Surrogate-model predictions

1. α-quartz SiO2, complex of interstitial iron and an extra, interstitial hydrogen atom: ML-HSE06 binding energy for E_F pinned at mid-gap 0.42 eV
2. rock-salt TiN, Y on Ti moving with a neighbouring V_Ti: surrogate r2SCAN migration barrier 3.9 eV
3. β-Ga2O3, extra, interstitial F atom beside substitutional Cl on the O sublattice: estimated HSE06 (remark: shallow levels aren't counted) transition level above valence band (+2/+1) 0.34 eV
4. silicon, Ga_i carrying total charge -1: ML-predicted HSE06 migration barrier 0.98 eV
5. wurtzite ZnO, single H interstitial adjacent to the Re_Zn substitutional defect: estimated HSE06 (remark: shallow levels aren't counted) transition level above valence band (+4/+3) 0.71 eV
6. anatase TiO2, first-neighbour pair formed by one Cl atom in place of a host O atom and the O monovacancy: ML-predicted HSE06 (remark: shallow levels aren't counted) (+5/+3) level measured from the valence band maximum 1 eV
7. fluorite CaF2, single Li atom replacing Ca adjacent to the Br_F substitutional defect: estimated HSE06 (remark: shallow levels aren't counted) ε(+2/+1) − E_V 1.23 eV
8. monoclinic HfO2, complex of an Al_Hf substitution and Cd substituting for Hf: surrogate HSE06 (remark: shallow levels aren't counted) 0/-1 charge-state transition energy above the VBM 0.87 eV
9. ceria (CeO2) in Fm-3m, nearest-neighbor pair of beryllium replacing a cerium atom and substitutional boron on the cerium sublattice: ML-estimated HSE06 (remark: shallow levels aren't counted) ε(+3/+2) referenced to the valence band edge 0.61 eV
10. YOF in R-3m, interstitial vanadium diffusion, rhombohedral, singly positive: ML-predicted r2SCAN meta-GGA migration barrier 1.79 eV
11. monoclinic ZrO2, Ge on Zr's site next to Si on O's site: ML-predicted HSE06 energy lowering upon pairing, Ge_Zr(-2) + Si_O(-2) → Ge_Zr–Si_O(-4) -0.08 eV
12. CuAu-I ordered InGaAs2 in P-4m2, nearest-neighbor pair of a Li atom at an interstitial site and P on the As site, an ordered alloy: ML-HSE06 binding energy (positive if they attract) (P_As(0) + Li_i(+1) → P_As–Li_i(+1)) -0.05 eV